MnCeLi<sub>2</sub>O<sub>4</sub> (I-4m2) | ML-r2SCAN+U | modulus of rigidity: 56 GPa
PtMgY (Pnma) | ML-DFT-r2SCAN | modulus of rigidity: 27.0 GPa
MnFe2NiAl2 (Amm2) | ML-DFT-r2SCAN | modulus of rigidity: 72 GPa
Ta<sub>3</sub>Sc<sub>2</sub>C<sub>4</sub> (C2/m) | ML-DFT-r2SCAN | modulus of rigidity: 153 GPa
Pb<sub>3</sub>Se<sub>2</sub>SbO<sub>9</sub> (P-3m1) | ML-DFT-r2SCAN | modulus of rigidity: 42.0 GPa
Ca<sub>4</sub>P<sub>2</sub>Te (Cc) | ML-r2SCAN+rVV10 | modulus of rigidity: 28.6 GPa
Pb<sub>4</sub>Mn<sub>4</sub>W (C2/m) | ML-DFT-PBEsol | modulus of rigidity: 26.2 GPa
C6H4Cl2N2CoO (P2/c) | ML-r2SCAN+rVV10 | modulus of rigidity: 9.6 GPa
Ce5Y35ZrSc7Ag32 (P-3m1) | ML-DFT-r2SCAN | modulus of rigidity: 26.6 GPa
CdMg<sub>2</sub>Te<sub>3</sub> (Cmc2<sub>1</sub>) | ML-r2SCAN+rVV10 | modulus of rigidity: 12.8 GPa
LuAc3O6 (C2) | ML-DFT-r2SCAN | modulus of rigidity: 44.2 GPa
V3Mo9PW3O24 (Pmmn) | ML-DFT-r2SCAN | modulus of rigidity: 91 GPa
SnAl<sub>5</sub>Ba<sub>4</sub>AsO<sub>12</sub> (I-4) | ML-DFT-r2SCAN | modulus of rigidity: 37.8 GPa
Ti<sub>4</sub>InN<sub>5</sub> (C2/m) | ML-DFT-r2SCAN | modulus of rigidity: 142 GPa
Al<sub>2</sub>IrTi<sub>3</sub>B (Fd-3m) | ML-DFT-r2SCAN | modulus of rigidity: 108 GPa
Mn<sub>2</sub>BaOSe<sub>2</sub> (Pmmn) | ML-r2SCAN+rVV10 | modulus of rigidity: 24.1 GPa